## AgBSe2 in P2/m
ML-r2SCAN results
remark: without LO-TO splitting
top zone-centre optical mode: 820 cm-1

## KBe5ZnP7 in P41, Be migration by the interstitial mechanism, charge: 2, path: the easiest
ML-HSE06 on a learned potential's paths results
migration energy ΔEm: 0.62 eV

## K impurity in Rh at T = 550 K
ML-r2SCAN results
ΔG_seg (bulk → GB): -1.74 eV

## Al (110)/NbRuSb (110) stack
ML-r2SCAN+rVV10 with HSE06 band edges results
remark: this method failed a lab check
Schottky barrier Φn: 0.29 eV

## Nb3Ga2 contact on SiGe (100)
ML-r2SCAN with HSE06 band edges results
remark: this method failed a lab check
Schottky barrier Φn: 0.53 eV

## As2Ca5Zn in I4/mcm, No. 140
ML-r2SCAN results
predicted VBM–CBM gap: 0.00 eV

## InAs0.875Sb0.125/In0.1875Al0.8125As0.1875Sb0.8125 heterojunction, pseudomorphic on InP(001)
ML-HSE06 + SOC results
remark: this method failed a lab check
valence band offset of the first layer with respect to the second layer: -0.12 eV

## NdNi2Ge2 in I4/mmm, (103) surface
an ML model of the study of adsorption in HSE06+D4 (starting from r2SCAN's structures) results
H adsorption energy (HSE06+D4): -0.21 eV

## Cr2MgMnNiRh in Cm, No. 8
ML-r2SCAN, from the Fermi surface results
mean intraband plasma frequency: 2.14 eV

## a-Al2O3 with a HfSn metal gate
ML-r2SCAN results
remark: a learned potential made the glass; this method failed a lab check
effective workfunction Φ_eff: 3.98 eV

## β-Al1.25Ga0.75O3/β-Al0.5Ga1.5O3 heterojunction, pseudomorphic on β-Ga2O3(001)
an ML model of a dielectric-dependent hybrid + SOC results
remark: this method failed a lab check
conduction band offset of the second layer with respect to the first layer: -0.72 eV

## AlNi23Rh2ScZr6(031) surface in Imma, No. 74
ML-r2SCAN results
work function φ: 4.38 eV

## single-layer Bi2Te3 on a Ru (10-10) electrode
ML-r2SCAN+rVV10 results
unrelaxed work of adhesion: 3.34 J m-2

## MnNi3S6Ta in Imma, No. 74, neutral missing tantalum atom (v_Ta), μ_Ta at the Ta-rich limit
ML-r2SCAN+rVV10 results
formation energy E_f: 5.35 eV

## Zn0.3125Cd0.125Mg0.5625S0.4375Se0.5625/In0.5625Al0.25Ga0.1875As0.8125P0.1875 on InP(001)
ML-HSE06 + SOC results
remark: this method failed a lab check
valence band offset of the first layer with respect to the second layer: -1.31 eV

## FeCo2Pt2 in P4/m
ML-r2SCAN results
predicted VBM–CBM gap: 0.00 eV

## tephroite (manganese(II) orthosilicate)
ML-r2SCANh results
predicted VBM–CBM gap: 3.35 eV

## single-layer α-In2Se3 (octahedral In down) on a Sb (0001) electrode
ML-r2SCAN+rVV10 results
unrelaxed work of adhesion: 0.29 J m-2

## Zn3Te2Se in Cc, Li on Zn's site, in the growth that favours it most
ML-r2SCAN+rVV10 with HSE06 band edges results
remark: further charges may be stable
defect formation enthalpy with the Fermi energy at midgap: -0.08 eV

## amorphous Ga28Se72
ML-HSE06 results
remark: a learned potential made the glass
predicted electronic gap not counting tail states: 1.96 eV

## B4TeZr3(0001) surface in P-6m2, No. 187
ML-r2SCAN results
work function φ: 4.78 eV

## MoPd6Ti in Pmm2, No. 25
ML-r2SCAN results
predicted VBM–CBM gap: 0.00 eV

## AsSeU in P4/nmm, No. 129
ML-r2SCAN results
G: 48.3 GPa

## amorphous Ga0.7Mg0.3O1.16N0.13 on 4H-SiC
ML-r2SCAN with hybrid band edges results
remark: a learned potential made the glass; this method failed a lab check
conduction band discontinuity (insulator minus the semiconductor): -0.88 eV